Estimates for ideal, clean interfaces

Ni(110)/IrGe(001); ML-predicted r²SCAN+rVV10; W_sep: 3.59 J m-2
Pm-3m Ni3Si(100) on Ibam Ba2ZnBi2(010); ML-predicted r²SCAN+rVV10 (remark: this method failed a lab check: work of separation); W_sep: 1.9 J m-2
Y4C5(010)/Cr3C2(001); ML-predicted r²SCAN+rVV10; W_sep: 3.62 J m-2
Ti5Si3(10-10)/RbSmSe2(10-14); ML-predicted r²SCAN+rVV10 (remark: this method failed a lab check: work of separation); W_sep: 1.67 J m-2
Li(110) on TiB(101) (FeB structure); ML-predicted r²SCAN+rVV10 (remark: this method has passed no lab check, and failed one on pairs that react); W_sep: 2.48 J m-2
Fe(110)/Nb-terminated Nb2AlC(0001) (211 MAX structure) interface; ML-predicted r²SCAN+rVV10 (remark: this method has passed no lab check, and failed one on pairs that react); W_sep: 5.1 J m-2
TiN(100)/LiZn(111); ML-predicted r²SCAN+rVV10; W_sep: 1.25 J m-2
Co2MnSi(111)/hexagonal ZnS(0001)B; ML-predicted r²SCAN+rVV10 (remark: this method failed a lab check: work of separation); W_sep: 2.06 J m-2
La(111)/Ti-terminated Ti2AlC(0001) (211 MAX structure) interface; ML-predicted r²SCAN+rVV10 (remark: this method has passed no lab check, and failed one on pairs that react); W_sep: 2.77 J m-2
Pd3B(010)/CaP(10-10); ML-predicted r²SCAN+rVV10 (remark: this method failed a lab check: work of separation); W_sep: 2.16 J m-2
R-3m Bi(0001) on P63/mmc Ta2GaC(0001); ML-predicted r²SCAN+rVV10; W_sep: 1.84 J m-2
LaPt2(100)/TiIr3(100); ML-predicted r²SCAN+rVV10; W_sep: 4.15 J m-2
Cu(111)/LaGaO3(010) (orthorhombic perovskite structure) interface; ML-predicted r²SCAN+rVV10 (remark: this method failed a lab check: a work of adhesion's change between two substrates); W_sep: 1.96 J m-2
Ni(111)/Ti2C(111); ML-predicted r²SCAN+rVV10; W_sep: 5.34 J m-2
C2221 BaNb2O6(001) on Fd-3m ZnGa2O4(100); ML-predicted r²SCAN+rVV10; W_sep: 1.84 J m-2
SrZn2P2(0001)/BaH2(001); ML-predicted r²SCAN+rVV10; W_sep: 1.45 J m-2
LaSb(100)/Pd3Sn(100); ML-predicted r²SCAN+rVV10; W_sep: 2.44 J m-2
Im-3m W(110) on Fm-3m Co2MnGa(111); ML-predicted r²SCAN+rVV10; W_sep: 5.34 J m-2
LaZn5(0001)/CuAu(001); ML-predicted r²SCAN+rVV10; W_sep: 3.28 J m-2
Ta5B6(010)/Ni2In3(10-10); ML-predicted r²SCAN+rVV10; W_sep: 3.42 J m-2
TiB(001)/IrO2(101); ML-predicted r²SCAN+rVV10; W_sep: 5.25 J m-2
C2/m Ni3Sn4(100) on Fm-3m PbTe(100); ML-predicted r²SCAN+rVV10 (remark: this method failed a lab check: work of separation); W_sep: 1.32 J m-2
Ni3Sn4(20-1)/CoPt(101); ML-predicted r²SCAN+rVV10; W_sep: 2.88 J m-2
Pm-3m HfRu(100) on Pm-3m LuMg(100); ML-predicted r²SCAN+rVV10; W_sep: 4.37 J m-2
Ti5Se4(110)/ZnGeO3(0001); ML-predicted r²SCAN+rVV10 (remark: this method failed a lab check: work of separation); W_sep: 0.79 J m-2
Li(110)/FePt(001); ML-predicted r²SCAN+rVV10; W_sep: 3.21 J m-2
P6/mmm LaGa2(10-12) on P4mm PbTiO3(210); ML-predicted r²SCAN+rVV10 (remark: this method failed a lab check: work of separation); W_sep: 2.87 J m-2
I41md TaAs(001) on Pm-3m HfIr3(100); ML-predicted r²SCAN+rVV10; W_sep: 5.42 J m-2
Ti3Se4(10-10)/ScNiBi(110); ML-predicted r²SCAN+rVV10 (remark: this method failed a lab check: work of separation); W_sep: 1.2 J m-2
Sb2Te(0001)/Y3TaO7(110); ML-predicted r²SCAN+rVV10 (remark: this method failed a lab check: work of separation); W_sep: 0.39 J m-2
Im-3m Li(110) on Pnma Ru2Si(010); ML-predicted r²SCAN+rVV10; W_sep: 2.4 J m-2
P21/m ZrTe3(001) on Fm-3m YH2(111); ML-predicted r²SCAN+rVV10; W_sep: 1.15 J m-2